# Surrogate-model predictions (not calculations)

With ML-r²SCAN+rVV10, we obtain for Tl(0001) on a Mo-terminated Mo3Si(110) (A15 structure) substrate (remark: this method failed a lab check) a work of separation of 2.15 J/m2.

Calculations on LuAlP2 [P-4m2] with ML-B3LYP yield an electronic part of the relative permittivity (εel) of 7.99.

With ML-r²SCAN+rVV10, we obtain for C10H11Cl2NO2 [Pc] a modulus of rigidity of 5.4 GPa.

Calculations on the (111) surface of Sr6PtAu2 [P21/c] with ML-r²SCAN yield a work function of 2.59 eV.